Surrogate-model predictions for possibly hypothetical materials (not calculations)

compound; symmetry; case; theory; remark; result
ZrTiMn; Imma; -; ML-r2SCAN; -; plasma frequency 2.64 eV
NiAs2; Fm-3m; neutral As vacancy, arsenic chemical potential at its upper limit; ML-r2SCAN; -; defect formation energy 1.33 eV
junction between In0.5625Al0.25Ga0.1875As and InAs0.875P0.125, coherently strained to (001)-oriented In0.75Ga0.25P; -; -; ML-HSE06 with spin–orbit coupling; this method failed a lab check; electron barrier from the first layer into the second -0.36 eV
Ga3Fe2; Immm; -; ML-r2SCAN; -; plasma frequency 2.86 eV
SnAg2Se3; Cmc21; neutral Ag vacancy, silver chemical potential at its upper limit; ML-r2SCAN; -; defect formation energy 0.58 eV
Pt2Bi5O12; C2/m; (132) facet; ML-r2SCAN; -; surface energy 0.54 J/m2
PtGe2 on AlSb(001); -; -; ML-r2SCAN; -; interface energy 0.28 J/m²
Nb4Ba3Ra2O15; Pc; (011) facet; ML-r2SCAN; -; ionization energy 5.02 eV